Q: What does an ML model of a learned potential give for amorphous Si80Mg20 oxynitride with 21% N?
A: The volumetric mass density is 2.54 g/cm3.